Values estimated by a neural network.

When the BiVO₄(010) [C2/c]/MnSe(100) [Fm-3m] heterojunction is calculated with ML-r2SCAN+rVV10 with HSE06 band edges, the valence band discontinuity ΔEv (positive if higher in BiVO₄) is -2.5 eV.
When R-3m CuCrO2(11-20) on R-3c ScBO3(10-14) is calculated with ML-r2SCAN+rVV10 with HSE06 band edges, the valence band discontinuity ΔEv (positive if higher in CuCrO₂) is 2.7 eV.